Estimates from a network trained on simulations for real and hypothetical materials (not simulated directly)

Crystal & Symmetry & Case & Method & Constant-volume volumetric heat capacity ρc_v [MJ/(m³ K)] \\
\hline
Na$_{4}$TlBr$_{5}$ & Immm & absolute temperature 300 K & ML-r2SCAN+rVV10 & 1.46 \\
KRbTaNbCu2O8 & P21/c & at 300 K & ML-r2SCAN+U & 2.46 \\